Output of a DFT surrogate for real and hypothetical materials (not first-principles results).

Q: What does an ML model of the study of adsorption in HSE06 (starting from r²SCAN+rVV10's structures) give for the (100) surface plane of Mg₈GeSb in No. 99?
A: The E_ads(S) from HSE06 is -2.16 eV.

Task: estimate the ML-r²SCAN+rVV10 result for glassy (TiO₂)₀.₅₁₉(Bi₂O₃)₀.₁₉₃(Ta₂O₅)₀.₁₆₃(La₂O₃)₀.₁₂₆ (remark: a learned potential made the glass).
Answer: energy of formation from the elements -2.91 eV/atom

Task: estimate the ML-r2SCAN result for the (101) surface of La3RuGe2 in Pnma.
Answer: work function φ 2.52 eV

Q: What does ML-HSE06 + spin-orbit coupling give for ZnSe/Al0.75Ga0.25As0.125P0.875 on GaAs(001) (remark: this method failed a lab check)?
A: The conduction band discontinuity ΔE_c (positive if higher in the second layer) is -0.16 eV.